Task: estimate the ML-DFT-r2SCAN result for the (0001) surface of Si$_2$BeBSe in P$\bar{6}$m2.
Answer: surface energy γ 0.26 J/m²

Q: What does ML-DFT-r2SCAN give for the (100) surface of Nd4Mn5CoGe8 in Cmcm?
A: The surface energy γ is 1.29 J/m².

Q: What does ML-r2SCAN+rVV10 give for the (31$\bar{1}$) surface of NpTeS$_4$ in C2/m?
A: The surface energy γ is 0.29 J/m².

Q: What does ML-DFT (LDA) give for the (10$\bar{1}$2) surface of Zr$_3$SbC$_2$ in P6$_3$/mmc?
A: The surface energy γ is 1.99 J/m².

Task: estimate the ML-DFT-r2SCAN result for the (11-20) surface of LiHf4TiSnAs4 in P3m1.
Answer: surface energy γ 1.26 J/m²

Q: What does ML-DFT-r2SCAN give for the (001) surface of Ta4Nb3Mn in P4/mmm?
A: The surface energy γ is 2.58 J/m².

Q: What does ML-DFT-r2SCAN give for the (10-1) surface of La4Ni2Ag5 in P2/m?
A: The surface energy γ is 0.83 J/m².

Task: estimate the ML-DFT-r2SCAN result for the (001) surface of Sr$_2$Y$_6$Nb$_2$C$_3$O$_9$ in P2/m.
Answer: surface energy γ 0.89 J/m²

Task: estimate the ML-DFT-r2SCAN result for the (011) surface of Ag$_2$MgZn$_3$Ga$_2$O$_8$ in P1.
Answer: surface energy γ 1.01 J/m²

Q: What does ML-DFT-PBEsol give for the (20$\bar{1}$) surface of Bi$_5$K$_4$S$_{10}$ in C2/m?
A: The surface energy γ is 0.26 J/m².

Task: estimate the ML-DFT-r2SCAN result for the (010) surface of Na$_2$MgTe$_2$ in Cmc2$_1$.
Answer: surface energy γ 0.25 J/m²

Q: What does ML-DFT-r2SCAN give for the (11-20) surface of Sn2SbSe in R-3m?
A: The surface energy γ is 0.31 J/m².

Q: What does ML-DFT-PBEsol give for the (013) surface of HfAuSi in Pnma?
A: The surface energy γ is 1.69 J/m².

Q: What does ML-DFT-r2SCAN give for the (50$\bar{1}$) surface of Ti$_8$Co$_2$Ga in C2/m?
A: The surface energy γ is 2.05 J/m².

Q: What does ML-DFT-PBEsol give for the (201) surface of K$_4$YON$_4$ in C2/m?
A: The surface energy γ is 0.18 J/m².

Q: What does ML-DFT-r2SCAN give for the (011) surface of Sr$_2$Au$_2$Bi in Immm?
A: The surface energy γ is 0.58 J/m².

Task: estimate the ML-DFT-r2SCAN result for the (100) surface of lanthanum diiodide in I4/mmm.
Answer: surface energy γ 0.19 J/m²

Task: estimate the ML-DFT-r2SCAN result for the (100) surface of Sr$_2$AuZnN in P2$_1$/m.
Answer: surface energy γ 0.58 J/m²

Q: What does ML-r2SCAN+rVV10 give for the (102) surface of Ge$_2$YB in P4/mmm?
A: The surface energy γ is 0.88 J/m².

Task: estimate the ML-r2SCAN+rVV10 result for the (110) surface of RaCdS2 in Pmc21.
Answer: surface energy γ 0.60 J/m²

Task: estimate the ML-r2SCAN+rVV10 result for the (110) surface of Cs2HgSiTe4 in C2.
Answer: surface energy γ 0.20 J/m²

Task: estimate the ML-r2SCAN+rVV10 result for the (011) surface of PbCuPS$_3$ in Pmn2$_1$.
Answer: surface energy γ 0.39 J/m²

Task: estimate the ML-DFT-r2SCAN result for the (101) surface of Co$_2$CuGe$_3$ in P4/mmm.
Answer: surface energy γ 0.98 J/m²

Q: What does ML-r2SCAN+rVV10 give for the (112) surface of Fr$_2$Ba$_6$Ge$_4$Se$_5$ in C2?
A: The surface energy γ is 0.46 J/m².